Machine-learning estimates for possibly hypothetical materials.

Q: What does ML-r2SCAN+rVV10 with HSE06 band edges give for a Dy antisite on the Se site in triclinic DyPSe4 (P-1, No. 2) (in the growth that favours it most) (remark: further charges may be stable)?
A: The defect formation energy E^f for a mid-gap Fermi level is 2.87 eV.

Q: What does ML-DFT-HSE06 give for monoclinic CdBeTe2 (cadmium beryllium telluride) (Cc, No. 9)?
A: The estimated band gap is 2.57 eV.

Q: What does ML-DFT-r2SCAN give for the (10-10) face of hexagonal Zr12Sn4IrRu intermetallic (P-62m, No. 189)?
A: The WF is 4.13 eV.

Q: What does ML-r2SCAN+rVV10 give for amorphous Sb14Ga38Se21Te27 (remark: a learned potential made the glass)?
A: The E_form is -0.32 eV per atom.

Q: What does ML-r2SCAN with HSE06's shift give for amorphous Zr27Se73 (remark: a learned potential made the glass; this method failed a lab check)?
A: The estimated Tauc gap energy ET is 1.72 eV.

Q: What does ML-r2SCAN with HSE06 band edges give for ZrPt3/β-Ga2O3(100) (remark: this method failed a lab check)?
A: The n-SBH is 0.61 eV.

Q: What does ML-DFT-r2SCAN give for triclinic Mg3MnO7 (magnesium manganese oxide) (P-1, No. 2)?
A: The formation energy from the elements is -2.02 eV per atom.

Q: What does ML-r2SCAN+rVV10 with HSE06 band edges give for RbN3(001) contacted by HfGe2(010) (remark: this method failed a lab check)?
A: The n-SBH is 2.40 eV.

Q: What does an ML model of the study of a defect (r2SCAN, against HSE06's band edges, with one trapped carrier's self-interaction removed) give for Ho on Mg's site in CsLaMgTe3 (Cmcm) (remark: further charges may be stable)?
A: The ΔHf of the defect at EF = E_VBM + Eg/2 in its most favorable growth limit is 0.28 eV.

Q: What does ML-r2SCAN+rVV10 give for rhombohedral La2GeS (10-14) (R-3m, No. 166)?
A: The γ_surf is 0.79 J/m2.

Task: estimate the ML-DFT-r2SCAN result for KClO2 (P3).
Answer: bulk elastic modulus 18.7 GPa

Q: What does ML-r2SCAN+D4 give for trigonal La15Sm5S38 (lanthanum samarium sulfide) (P-3m1, No. 164)?
A: The bulk elastic modulus is 73 GPa.

Task: estimate the ML-DFT-HSE06 result for monoclinic NaBe2AsH2 (001) (P2_1/m, No. 11) (from the bulk band edges).
Answer: ionization potential (IP) 4.38 eV

Task: estimate the ML-r2SCAN and HSE06 result for tetragonal ordered Cd0.2Zn0.8Te (I-4m2, No. 119).
Answer: low-frequency dielectric constant 10.0

Q: What does ML-DFT-r2SCAN give for the (21-30) face of hexagonal La2Zn6Si3 (lanthanum zinc silicide) (P-62m, No. 189)?
A: The WF is 3.69 eV.

Q: What does ML-DFT-r2SCAN give for monoclinic NaGeTe2 (P2/m, No. 10)?
A: The CBM effective mass is 0.31 m₀.

Q: What does ML-r2SCAN+U+rVV10 give for monoclinic V2Te2O11 (201) (C2/m, No. 12)?
A: The ionization potential (IP) is 8.31 eV.

Q: What does ML-DFT-HSE06 give for tetragonal Ba3IF5 (P4/nmm, No. 129)?
A: The optical permittivity ε_opt is 2.77.

Q: What does an ML model of the study of adsorption in HSE06+D4 (starting from r2SCAN's structures) give for monoclinic Ba6As2N (001) (P2_1/c, No. 14)?
A: The energy change on hydrogen adsorption using the HSE06 hybrid functional with Grimme's D4 dispersion is -0.92 eV.

Q: What does ML-DFT-HSE06 give for MnV4In4CuSe12 (Pm)?
A: The estimated band gap is 0.03 eV.

Q: What does ML-DFT-r2SCAN give for SrCdGa4O8 (P-1) (remark: without LO-TO splitting)?
A: The ω_max(Γ) is 792 cm-1.

Q: What does ML-r2SCAN+rVV10 with HSE06 band edges give for Ni at the Zn position in monoclinic AgZnInTe3 (silver zinc indium telluride) (Cm, No. 8) (remark: further charges may be stable)?
A: The acceptor ionization energy (-/0) is 0.60 eV.

Q: What does ML-DFT-r2SCAN give for the (01-12) face of rhombohedral MgSnF6 (magnesium tin fluoride) (R-3, No. 148) (from the bulk band edges)?
A: The ionization potential (IP) is 11.28 eV.

Task: estimate the ML-r2SCAN+rVV10 with HSE06 band edges result for Ni(001) on KCl(110) (rock salt structure).
Answer: n-SBH 2.26 eV

Task: estimate the ML-DFT-HSE06 result for monoclinic CsLa2NbO6 (cesium lanthanum niobium oxide) (P2_1/c, No. 14).
Answer: low-frequency dielectric constant 26.3

Q: What does ML-DFT-r2SCAN give for triclinic Cu3MoZn2 intermetallic (P-1, No. 2)?
A: The resistivity ρ at 300 K is 19.1 micro-ohm cm.

Q: What does ML-r2SCAN+rVV10 give for triclinic C21H17ClFN3O2 (P1, No. 1)?
A: The shear modulus is 5.0 GPa.

Q: What does ML-DFT-r2SCAN give for ScB12 on Si(001), with segregated In?
A: The interface energy per unit area is 1.50 J/m2.

Task: estimate the ML-DFT-HSE06 result for a Sn vacancy in tetragonal Pb3SnSe4 (lead tin selenide) (P4/mmm, No. 123) (remark: further charges may be stable).
Answer: acceptor ionization energy (-/0) 0.01 eV

Task: estimate the ML-DFT-r2SCAN result for the (100) face of orthorhombic LaAcBeS4 (lanthanum actinium beryllium sulfide) (Imma, No. 74).
Answer: γ_surf 0.43 J/m2

Task: estimate the ML-DFT-r2SCAN result for tetragonal V3Nb4 intermetallic (I4/mmm, No. 139).
Answer: free-carrier plasma frequency 5.69 eV

Task: estimate the ML-DFT-r2SCAN result for orthorhombic LaSb3O9 (Cmcm, No. 63).
Answer: optical permittivity ε_opt 3.86